Formula, Symmetry, System, Method, Ionization potential (IP) [eV]
HgGaInSiAs4, P-421m, (102) surface, ML-r2SCAN, 5.15